Machine-learning estimates, not calculations

Compound; Method; Remark; Ideal work of separation [J/m2]
Mo₃Te₄(011̄2) (R3̄)/Bi₁₂GeO₂₀(110) (I23) interface; ML-estimated r2SCAN+rVV10; this method failed a lab check: work of separation; 0.27
SrAg₅(112̄1) (P6/mmm)/NbAu₂(101̄1) (P6/mmm) interface; ML-estimated r2SCAN+rVV10; -; 2.38